Estimates from a network trained on simulations for materials that may not exist.

[ML-r2SCAN] calcium sodium sulfide CaNa₂S₂ (space group I4₁/amd), (100) surface plane: ionization energy = 4.76 eV
[ML-r2SCAN] silver ruthenium oxide AgRuO₃ (space group R3̄), (145̄0) surface plane: ionization energy = 5.71 eV
[ML-r2SCAN+U] BeCrLiO₈P₂ (space group P3), (112̄0) surface plane: ionization energy = 7.05 eV
[ML-r2SCAN] niobium vanadium oxide NbVO₄ (space group I4₁md), (100) surface plane: ionization energy = 5.23 eV
[ML-r2SCAN] KNaMg2Si4O10I2 (space group C2/m), (001) surface: ionization energy = 5.92 eV
[ML-r2SCAN] cesium silver gallium fluoride Cs₂AgGaF₆ (space group Fm3̄m), (111) surface plane: ionization energy = 5.20 eV
[ML-r2SCAN+rVV10] mercury beryllium selenide HgBe₃Se₄ (space group Pmn2₁), (230) surface plane: ionization energy = 6.05 eV
[ML-r2SCAN+rVV10] LiSr2NH2 (space group Pnma), (301) surface: ionization energy = 3.01 eV
[ML-r2SCAN] Al₄C₇Ge₄ (space group P3̄m1), (101̄1) surface plane: ionization energy = 4.59 eV
[ML-r2SCAN] BrO₂Ra (space group P4̄m2), (112) surface plane: ionization energy = 4.92 eV
[ML-r2SCAN] SnSiO4 (space group Cc), (021) surface: ionization energy = 7.74 eV
[ML-r2SCAN] sodium lithium cerium sulfide Na₃LiCe₂S₆ (space group C2/m), (114̄) surface plane: ionization energy = 5.50 eV
[ML-r2SCAN+rVV10] Pb₆SSe₅ (space group C2/m), (311̄) surface plane: ionization energy = 4.62 eV
[ML-r2SCAN] AgBr₃GaI (space group P1), (001) surface plane: ionization energy = 6.91 eV
[ML-r2SCAN] P₄Si₃ (space group P2₁/m), (001) surface plane: ionization energy = 5.41 eV
[ML-r2SCAN] Cu₄Nb₃O₁₂Rb₄Ta (space group P1̄), (011̄) surface plane: ionization energy = 2.24 eV
[ML-r2SCAN] C₁₀H₁₅N₃OS (space group P1̄), (11̄0) surface plane: ionization energy = 5.20 eV
[ML-r2SCAN+rVV10] lanthanum bismuth oxide La₃BiO₆ (space group R3̄), (0001) surface plane: ionization energy = 3.70 eV
[ML-r2SCAN] melilite-type barium magnesium disilicate, (101) surface plane: ionization energy = 5.24 eV
[ML-r2SCAN+rVV10] sodium niobium indium sulfide Na₂Nb₂In₄S₁₅ (space group P2₁), (112) surface plane: ionization energy = 5.19 eV
[ML-r2SCAN] yttrium scandate (space group Pnma), (121) surface plane: ionization energy = 6.40 eV
[ML-r2SCAN] calcium zirconate (space group Pnma), (100) surface plane: ionization energy = 6.25 eV
[ML-r2SCAN] sodium ytterbium sulfide NaYbS₂ (space group Ia3̄), (111) surface plane: ionization energy = 5.11 eV
[ML-r2SCAN+rVV10] magnesium beryllium oxide Mg₂BeO₃ (space group Cmc2₁), (110) surface plane: ionization energy = 6.03 eV